A fitted model's guesses for known or invented materials (not calculations)

## Ti3Al [Pm-3m]
ML-r²SCAN results
mean linear thermal expansion at 300 K: 8 ppm/K

## KPt2Se3 [R-3m]
ML-r2SCAN+rVV10, quasi-harmonic to first order results
mean linear thermal expansion at 300 K by r2SCAN: 13 10⁻⁶/K

## Ba-Rh-Pt compound Ba₁₂RhPt₅ [C2/m, monoclinic]
ML-r²SCAN results
mean linear thermal expansion at 300 K: 15 ppm/K

## gold arsenide AuAs₂ [Fm-3m, cubic]
ML-r²SCAN results
mean linear thermal expansion at 300 K: 13 ppm/K

## Cr1 Ga1 Mn2 Rh2 Ru2 [Pmc2₁, orthorhombic]
ML-r²SCAN results
mean linear thermal expansion at 300 K: 10 ppm/K

## Rh7B3 [P63mc]
ML-r²SCAN results
mean linear thermal expansion at 300 K: 8 ppm/K

## Co29Pt11 [Pm-3m]
ML-r2SCAN, quasi-harmonic to first order results
mean linear thermal expansion at 300 K by r2SCAN: 11 10⁻⁶/K

## RuW2O6 [P42/mnm]
ML-r2SCAN, quasi-harmonic to first order results
mean linear thermal expansion at 300 K by r2SCAN: 3 10⁻⁶/K

## manganese carbonate [R-3c, rhombohedral]
ML-r2SCAN+U results
mean linear thermal expansion at 300 K: 10 ppm/K

## Cu-Pd-Be compound CuPd₂Be₁₅ [P-6m2, hexagonal]
ML-r2SCAN, quasi-harmonic to first order results
mean linear thermal expansion at 300 K by r2SCAN: 11 10⁻⁶/K

## Be1 Cd1 Ga3 Na15 O14 [P4/nmm, tetragonal]
ML-r2SCAN, quasi-harmonic to first order results
mean linear thermal expansion at 300 K by r2SCAN: 18 10⁻⁶/K

## aluminum cerium sulfide Al₄CeS₈ [R-3m, rhombohedral]
ML-r2SCAN, quasi-harmonic to first order results
mean linear thermal expansion at 300 K by r2SCAN: 11 10⁻⁶/K

## Cu1 In1 Si1 Te4 [I-4, tetragonal]
ML-r2SCAN+rVV10, quasi-harmonic to first order results
mean linear thermal expansion at 300 K by r2SCAN: 10 10⁻⁶/K

## Nb5Mn [P4/mmm]
ML-r2SCAN, quasi-harmonic to first order results
mean linear thermal expansion at 300 K by r2SCAN: 8 10⁻⁶/K

## Sc2MgPt3 [P4/mmm]
ML-r²SCAN results
mean linear thermal expansion at 300 K: 13 ppm/K

## Sc2Ni3IrGe4 [Pca21]
ML-r²SCAN results
mean linear thermal expansion at 300 K: 11 ppm/K

## As1 Ga2 Sb1 [P-4m2, tetragonal]
ML-r2SCAN+rVV10 results
mean linear thermal expansion at 300 K: 7 ppm/K

## magnesium orthosilicate [P1, triclinic]
ML-r2SCAN, quasi-harmonic to first order results
mean linear thermal expansion at 300 K by r2SCAN: 4 10⁻⁶/K

## Zr5Co3 [P63/mcm]
ML-r²SCAN results
mean linear thermal expansion at 300 K: 9 ppm/K

## Cu1 Ir1 Os7 Si10 [R3, rhombohedral]
ML-r2SCAN, quasi-harmonic to first order results
mean linear thermal expansion at 300 K by r2SCAN: 5 10⁻⁶/K

## Ga2SiTe [I-42d]
ML-r2SCAN+rVV10, quasi-harmonic to first order results
mean linear thermal expansion at 300 K by r2SCAN: 7 10⁻⁶/K

## Ir7 Ni1 P7 Zr12 [P4₂/nnm, tetragonal]
ML-r²SCAN results
mean linear thermal expansion at 300 K: 8 ppm/K

## strontium nickel titanium sulfide SrNiTiS₃ [P2₁/m, monoclinic]
ML-r2SCAN, quasi-harmonic to first order results
mean linear thermal expansion at 300 K by r2SCAN: 15 10⁻⁶/K

## barium ruthenium oxide Ba₃Ru₂O₇ [I4/mmm, tetragonal]
ML-r2SCAN, quasi-harmonic to first order results
mean linear thermal expansion at 300 K by r2SCAN: 10 10⁻⁶/K